Approximate values: calculated results with some random noise added.

The three-dimensional diffusion barrier (upper limit) for Mn migration by the interstitial mechanism in InGaAs2 (P-4m2, ordered zinc-blende, charge +2, unpaired electrons: 5), according to approximate r2SCAN, is 1.0 eV.
This section concerns Al migration by the interstitial mechanism in HfO2 (P21/c, monoclinic, charge +3), whose three-dimensional diffusion barrier (upper limit) in approximate r2SCAN is about 2.76 eV.
This section concerns interstitial molybdenum diffusion in aluminum nitride AlN (2+ charge state, unpaired electrons: 2), whose three-dimensional diffusion barrier (upper limit) in approximate r2SCAN is about 3.0 eV.
For interstitial platinum diffusion in zircon-type HfSiO4 (neutral charge state), the approximate r2SCAN three-dimensional diffusion barrier (upper limit) is 2.69 eV.
The approximate r2SCAN data give the upper limit on E_mig for (0 1 0) in-plane diffusion for Mg migration by the interstitial mechanism in HfO2 (Pca21, polar orthorhombic, charge +2) as 2.91 eV.
Approximate r2SCAN | La migration by the vacancy mechanism in AlN (P63mc, wurtzite, on Al's site, paired with a vacancy of Al, charge -3) | three-dimensional diffusion barrier (upper limit) | 4.20 eV
The three-dimensional diffusion barrier (upper limit) obtained with approximate r2SCAN for Si migration by the interstitial mechanism in AlN (P63mc, wurtzite, charge 0) is 1.52 eV.
Estimated three-dimensional diffusion barrier (upper limit) for interstitial potassium diffusion in ordered ferroelectric Hf0.5Zr0.5O2 (1+ charge state) (approximate r2SCAN): about 2.35 eV.
